Surrogate-model predictions

estimated HSE06 run on zinc-blende GaAs (F-43m), Mn occupying one Ga site and a single Te atom replacing As on neighbouring sites finished: pair binding energy for a Fermi level at mid-gap = 0.59 eV
surrogate HSE06 run on La2O3, mobile interstitial Ta in charge state +5, hexagonal finished: hopping barrier for long-range diffusion = 1.73 eV
surrogate HSE06 run on monoclinic HfO2, In_Hf-Na_Hf complex finished: binding energy of the complex formed via In_Hf(0) + Na_Hf(+1) → In_Hf–Na_Hf(+1) = 0.63 eV
estimated HSE06 run on germanium, complex of interstitial Fe and a Li_i interstitial (remark: shallow levels aren't counted) finished: +2/+1 level relative to the VBM = 0.18 eV
ML-HSE06 run on hexagonal GaN, nearest-neighbor pair of an extra, interstitial Li atom and Ge substituting for Ga finished: reaction energy gain for Ge_Ga(+1) + Li_i(+1) + 2 e⁻ → Ge_Ga–Li_i(0) = -0.47 eV
ML-predicted HSE06 run on diamond (C), nearest-neighbour configuration of one Pd atom in place of a host C atom and a single O atom replacing C finished: binding energy of the -2 complex = 4.39 eV
ML-predicted HSE06 run on bulk 2H-MoS2, complex of Al replacing a Mo atom and C in place of one S atom finished: binding energy (positive if they attract) (between neutral defects) = 0.61 eV
ML-HSE06 run on ZrSiO4 (I41/amd), -1 state of N(i), zircon-type finished: rate-limiting migration barrier = 1.49 eV
surrogate HSE06 run on bixbyite In2O3 (Ia-3), In vacancy beside Be in place of one In atom finished: binding energy for all-neutral constituents = 1.2 eV
ML-HSE06 run on zircon-type HfSiO4, Fe_Si-In_Si complex (remark: shallow levels aren't counted) finished: +2/+1 ionization level above the VBM = 0.12 eV
surrogate HSE06 run on bixbyite Sc2O3, Ba_Sc bound to a nearest-neighbour Sc vacancy, q = -4 finished: migration enthalpy = 2.71 eV
ML-HSE06 run on β-Si3N4, first-neighbour pair formed by the Na interstitial and Hf at a site normally held by Si (remark: shallow levels aren't counted) finished: transition level above valence band (+1/0) = 3.96 eV
ML-predicted HSE06 run on orthorhombic Si2N2O, As_O substitution next to substitutional B on the Si sublattice finished: defect-pair binding energy for As_O(-1) + B_Si(-1) → As_O–B_Si(-2) = -0.62 eV
ML-r2SCAN run on zinc-blende GaSb, Co interstitial carrying total charge 0 finished: rate-limiting migration barrier = 0.28 eV
ML-predicted HSE06 run on Y3Al5O12 (Ia-3d), Lu_i in charge state +1, garnet finished: migration barrier = 1.19 eV
estimated HSE06 run on rhombohedral LaAlO3, K_Al-Re_Al complex (remark: shallow levels aren't counted) finished: -1/-2 ionization level above the VBM = 4.45 eV
ML-HSE06 run on tetragonal SrTiO3 (I4/mcm), Be_Sr-Sc_Sr complex finished: association energy for Be_Sr(0) + Sc_Sr(+1) → Be_Sr–Sc_Sr(+1) = 0.05 eV
ML-predicted r2SCAN run on rhombohedral LiTaO3 (R3c, #161), interstitial vanadium diffusion, charge state 0 finished: migration barrier = 1.56 eV
estimated HSE06 run on argutite (GeO2), substitutional copper on the germanium sublattice paired with a magnesium atom occupying a germanium site (remark: shallow levels aren't counted) finished: E(-1/-2) − E_VBM = 1.39 eV
estimated HSE06 run on HfZrO4 (Pc), complex of Ca replacing a Hf atom and a V_Hf vacancy, an ordered alloy (remark: shallow levels aren't counted) finished: transition level above valence band (-4/-6) = 2.4 eV
estimated HSE06 run on cubic ZnS, As in place of one Zn atom next to a Be_i interstitial finished: binding energy, neutral complex from neutral partners = 1.49 eV
ML-estimated r2SCAN run on SiC, N_C + V_C complex, q = +1, 4H finished: migration barrier = 4.09 eV
ML-HSE06 run on CdTe (F-43m), -1 state of Br on interstitial sites, zinc-blende finished: migration barrier = 0.83 eV
ML-estimated HSE06 run on ceria (cerium(IV) oxide) (Fm-3m, cubic), Te replacing O next to vanadium in an interstitial position finished: association energy ((Te_{O}-vanadiumᵢ)⁴⁺ formed from Te_{O}⁰ + vanadiumᵢ⁴⁺, > 0 is attractive) = 0.55 eV
surrogate HSE06 run on diamond cubic Si, Fe replacing a Si atom paired with a Pt atom occupying a Si site (remark: shallow levels aren't counted) finished: ε(+2/+1) − E_V = 0.05 eV
ML-predicted HSE06 run on wurtzite AlN, single H interstitial and N at a site normally held by Al side by side (remark: shallow levels aren't counted) finished: position of the 0/-1 level above the VBM = 2.9 eV
surrogate HSE06 run on beta-Ga2O3 (C2/m), Ge on Ga's site next to Te on O's site (remark: shallow levels aren't counted) finished: energy of the +3/+1 transition above the valence band top = 1.16 eV
estimated HSE06 run on crystalline InGaZnO4, with Ga and Zn ordered in rows, 1NN complex of a single Mg atom replacing Zn with B occupying one Ga site finished: binding energy of the complex formed via B_Ga(+1) + Mg_Zn(0) → B_Ga–Mg_Zn(+1) = 0.09 eV
ML-HSE06 run on alpha-Al2O3, substitutional In on the Al site next to the Ga_Al substitutional defect (remark: shallow levels aren't counted) finished: 0/-2 level relative to the VBM = 7.36 eV
estimated HSE06 run on zinc-blende InP, Sc occupying one In site and substitutional P on the In site on neighbouring sites finished: energy lowering upon pairing, P_In(+2) + Sc_In(0) → P_In–Sc_In(+2) = 0.04 eV
ML-estimated HSE06 run on wurtzite BeO (P63mc), B on Be's site next to interstitial vanadium (V, which isn't a vacancy) (remark: shallow levels aren't counted) finished: transition level above valence band (+3/+2) = 3.62 eV
ML-estimated HSE06 hybrid DFT run on monoclinic zirconia (P2₁/c), O-site F adjacent to vanadium in an interstitial position finished: association energy (> 0 is attractive) for F_O (q = +1) + vanadiumᵢ (q = 0) ⇌ (F_O–vanadiumᵢ) (q = +1) = 0.06 eV